# A fitted model's guesses for materials that may not exist (not calculations)

formula, theory, remark, static dielectric constant ε_0
amorphous AlO0.11N0.92, ML-r2SCAN meta-GGA, a learned potential made the glass, 10
amorphous Se53Ge26Sb21, ML-r2SCAN meta-GGA, a learned potential made the glass, 21
amorphous Ta38Te38Ge24, ML-r2SCAN meta-GGA, a learned potential made the glass, 20
amorphous La0.56Zr0.29Si0.15O0.88N0.56, ML-r2SCAN meta-GGA, a learned potential made the glass, 25
amorphous TiO2-Ta2O5-ZnO (molar ratio 82:9.3:8.7), ML-r2SCAN meta-GGA, a learned potential made the glass, 28
amorphous Te37As28Ge24P11, ML-r2SCAN meta-GGA, a learned potential made the glass, 23
amorphous Al72Li28 oxide, ML-r2SCAN meta-GGA, a learned potential made the glass, 8
amorphous In2O3-HfO2-WO3 (molar ratio 33.3:38.7:28), ML-r2SCAN meta-GGA, a learned potential made the glass, 17